Estimated by a model fitted to DFT

surrogate r2SCAN+rVV10 run on Ti3SiC2(0001)/CoSn(0001) finished: W_sep = 4.66 J/m²
surrogate r2SCAN+rVV10 run on Sc(0001) on C(111) (diamond structure) (remark: this method failed its lab check) finished: W_sep = 2.95 J/m²
surrogate r2SCAN+rVV10 run on Fe2B(101)/V3Sb(100) finished: W_sep = 4.01 J/m²
surrogate r2SCAN+rVV10 run on P-31m Li2ZrF6(10-10) on Pnma Ca2Sn(100) finished: W_sep = 0.65 J/m²
surrogate r2SCAN+rVV10 run on R-3m KPrO2(10-14) on P-3m1 Mg3Nb6O11(11-20) finished: W_sep = 1.17 J/m²
surrogate r2SCAN+rVV10 run on Tc(0001)/KMgF3(100) (remark: this method failed a lab check: work of separation) finished: W_sep = 0.71 J/m²
surrogate r2SCAN+rVV10 run on Mg(10-11)/Ti2GaC(0001) finished: W_sep = 2.67 J/m²
surrogate r2SCAN+rVV10 run on LuMg(110)/ZnGeP2(110) (remark: this method failed a lab check: work of separation) finished: W_sep = 2.71 J/m²